crystal	symmetry	case	theory	remark	result
glassy Al0.69Si0.31O1.183N0.315	-	-	ML-DFT-r2SCAN	a learned potential made the glass	ΔE_form -2.6 eV per atom
TiVS2	Pmc21	-	ML-DFT-r2SCAN	-	K_0 105 GPa
BaPdIn	P-62m	-	ML-DFT-r2SCAN	-	resistivity ρ at 300 K 58 μΩ-cm
SrRaO2	R-3m	-	ML-r²SCAN, quasi-harmonic to first order	-	r²SCAN orientation-averaged coefficient of linear thermal expansion at room temperature 15 ppm/°C
junction between In0.25Ga0.75As0.1875P0.8125 and Al0.1875Ga0.8125As on GaAs(001)	-	-	ML-HSE06 + SOC	this method failed a lab check	band offset CBM(second layer) − CBM(first layer) -0.1 eV
NaYMgMoO6	Pc	(110) surface plane	ML-DFT-r2SCAN	-	ionization energy 6.0 eV
amorphous Sb85Mg15 oxide	-	-	an ML model of a learned potential	-	density 4.3 g cm⁻³
Hg0.125Cd0.875S0.5625Te0.4375/In0.1875Ga0.8125As0.1875Sb0.8125 on GaSb(110)	-	-	ML-HSE06 + SOC	this method failed a lab check	band offset CBM(second layer) − CBM(first layer) 0.2 eV
melt-quenched amorphous Ti78Al18Mg4	-	-	ML-DFT-r2SCAN	a learned potential made the glass	density 4.2 g cm⁻³
Mg solute in hcp Co at 850 K	-	-	ML-DFT-r2SCAN	-	Gibbs energy of GB segregation -0.5 eV
KMnN	P4/nmm	-	ML-r²SCAN+rVV10 and HSE06	-	ε(0) 10
Ni4B3/AlP(001) stack	-	-	ML-r²SCAN with HSE06 band edges	this method failed a lab check	barrier height Φ_Bn 0.7 eV